RbYTe2 [P63/mmc] was studied in ML-r2SCAN, where its isotope-pure κph at T = 300 K, averaged over directions (BTE, r2SCAN) equals 2.46 W m⁻¹ K⁻¹.
Within ML-HSE06 + SOC, the Al0.375Ga0.625As0.875P0.125/ZnxMg1−xSe (x = 0.9375) heterojunction, coherently strained to (001)-oriented GaAs (remark: this method failed a lab check) is found to have an Ec(Zn0.9375Mg0.0625Se) - Ec(Al0.375Ga0.625As0.875P0.125) of -0.31 eV.
Within ML-r2SCAN, Sr9Ba3Sb8O24(10-1) surface [C2/m] (from the bulk band edges) is found to have a valence band maximum below the vacuum level of 3.83 eV.
Within ML-HSE06, C replacing Sb (C_Sb) in Ba5Sb4 [Cmce] (remark: further charges may be stable) is found to have an acceptor ionization energy (-1/0) of 0.46 eV.